Within ML-r2SCAN+rVV10, the (1 0 0) facet of Y2BiAlS6 (P21/m, #11) (from the bulk band edges) is found to have an ionization energy of 5.58 eV.